# Surrogate-model predictions for real and hypothetical materials (not first-principles results)

| Crystal | Symmetry | Case | Method | Remark | Result |
|---|---|---|---|---|---|
| In₀.₄₃₇₅Ga₀.₅₆₂₅As₀.₅₆₂₅P₀.₄₃₇₅/Hg₀.₃₁₂₅Zn₀.₆₈₇₅S₀.₅Se₀.₁₂₅Te₀.₃₇₅ on a (001) AlP₀.₃₁₂₅Sb₀.₆₈₇₅ substrate | - | - | ML-HSE06 + spin-orbit coupling | this method failed a lab check | VBM of the first layer relative to the second layer 0.25 eV |
| Si₀.₈₇₅Ge₀.₀₆₂₅Sn₀.₀₆₂₅/Ge on a (110) Si₀.₅Ge₀.₅ substrate | - | - | ML-HSE06 + spin-orbit coupling | this method failed a lab check | VBM of the first layer relative to the second layer -0.69 eV |
| BaSr2RuO5 | Immm | - | ML-DFT-r2SCAN | - | shear modulus μ 62 GPa |
| 1L-SnS₂ contacted by NbC(100) | - | - | ML-r²SCAN+rVV10 with HSE06 band edges | this method failed a lab check | n-type SBH 0.14 eV |
| defect stannite CdIn₂Te₄ | - | (110) surface | ML-r²SCAN+rVV10 | - | surface energy σ 0.45 J/m2 |
| Hf₃Rh₅–diamond(100) interface | - | - | ML-DFT-r2SCAN | - | interfacial energy γ 4.12 J/m2 |
| Cu2CoSiO5 | C2/c | - | ML-r²SCAN+U | - | compression modulus 115 GPa |
| SrCd₃B₁₆O₁₇ | #126 | - | ML-r²SCAN+rVV10 | - | CBM effective mass 0.72 mₑ |